Q: What does ML-r2SCAN give for Pr3La5Al8W24 (space group Pm-3m, No. 221)?
A: The shear modulus is 72 GPa.